Estimates for ideal, clean interfaces

formula  functional  work of separation (WoS) [J m-2]
Er(10-10)/Ti3Ge(101) junction  surrogate r2SCAN+rVV10  2.88
Ta4AlC3(0001)/LaS(100) junction  surrogate r2SCAN+rVV10  1.91